Estimates, from a fitted model

For each compound: ML-estimated elastic modulus [GPa]; ML-estimated Debye temperature Θ_D [K]; ML-estimated coefficient of linear thermal expansion [10⁻⁶/K]; ML-estimated melting temperature T_m [kelvin]; ML-estimated rigidity modulus [GPa]
intermetallic Mn₀.₈₁Al₁.₁₉ | 166, 507, 16, 1392, 66
EuHfAs (europium hafnium arsenide) | 97, 212, 13, 2043, 39
Ti₀.₂₆₆Zr₀.₁₁₄Ta₀.₅₃V₀.₀₉N | 440, 574, 7.7, 2485, 180
HfZrTaTiNbN₅ | 418, 561, 8, 2744, 170
La₇Co₂Ge₄ (lanthanum cobalt germanide) | 62, 201, 12, 1288, 23
Ni0.99Pt0.01P3 | 192, 515, 9, 1172, 76
NaSr₂CoN₂ (sodium strontium cobalt nitride) | 73, 307, 17, 1319, 28
TaHf₂O (tantalum hafnium oxide) | 224, 284, 7.0, 2440, 90
Ti₃Si₀.₇Ge₀.₃Sn₂ | 168, 400, 11, 1638, 67
S0.95Se0.05 | 15.8, 183, 31, 359, 6.2
Hf3V3Ti3Pb2 | 134, 245, 9, 1613, 51
Zr₂Al₀.₈Pb₀.₂C (zirconium aluminum lead carbide) | 216, 464, 8, 2173, 90
HoRh₃C₃ (holmium rhodium carbide) | 192, 380, 9, 1786, 73
Ru₃C (ruthenium carbide) | 326, 452, 6.8, 1925, 130
intermetallic Ta₃.₇₁Sn₀.₂₉ | 195, 250, 7.1, 2576, 72
Hf₀.₈Nb₀.₂B₂ (hafnium niobium boride) | 539, 712, 6.1, 3437, 240
Pt2.3Rh1.7 | 279, 339, 9, 1920, 110
Ba₂GeN₅ | 70, 283, 15, 1360, 28
intermetallic Ni₀.₅₈Cu₀.₄₂ (space group #225) | 182, 407, 14, 1330, 67
Ge₀.₀₅Se₀.₉₅O₂ | 38.3, 254, 22, 642, 15
LuSi₂Ni | 182, 404, 11, 1710, 71
intermetallic In₅Ni₄Pt | 147, 298, 12, 1313, 54
Si₃Nb₂O₃N₂ | 241, 540, 6.1, 1736, 100
Fe₄SnC₃ (iron tin carbide) | 195, 434, 11, 1477, 75